Estimated by a model fitted to DFT

## NiSb(10-10) (P63/mmc)/MgTi2O5(110) (Cmcm) interface
surrogate r2SCAN+rVV10 results
remark: this method failed a lab check: work of separation
W_sep: 0.4 J/m²